All results below come from a machine-learned surrogate that estimates what the named method would give; none is a calculation or measurement. Some random noise has been added.

The short answer is that the surrogate r2SCAN separation energy per unit area (after relaxation, impurity kept on the side that minimizes the energy) for Ta(110) on MoN(10-10) (δ-MoN structure) with N at a coverage of 1/3 ML between them (remark: not checked against measurements) is about 1.96 J/m2.
With surrogate r2SCAN+rVV10, the interfacial work of separation for an interface holding Cl at a dose of 1.0e15 cm^-2 between Mo(110) and tetragonal zirconia-type ZrO2(101) (remark: this method failed a lab check: a work of adhesion's change between two substrates) is about 0.36 J/m².
Checked the surrogate HSE06 complex binding energy (sum of the two neutral formation energies minus that of the neutral pair) for Be on the Zn sublattice as a nearest neighbour of Hf substituting for Ga in InGaZnO4 and got 1.15 eV.
The surrogate HSE06 result for the pair binding energy of Si with one Co atom in an interstitial position sitting right next to one Mn atom in place of a host Si atom (remark: all defects neutral) is 1.9 eV.
With surrogate r2SCAN, the solute segregation energy (energy with the dopant at its preferred interface site less that with it in the semiconductor) for Sn on the Si sublattice located at the SiGe(001)/MnSi boundary (remark: an idealized interface) is 0.23 eV.
Next is one Cu atom in an interstitial position at the amorphous TiO2/Si(001) interface (remark: an idealized interface; a learned potential made the glass), where surrogate r2SCAN puts the dopant segregation energy at about 0.14 eV.
The value we adopt for the surrogate HSE06 binding energy (neutral pair relative to its separate neutral parts, positive if bound) of the first-neighbour pair formed by Br at a site normally held by Ge and Cr on the Ge sublattice in Ge is 1.4 eV.
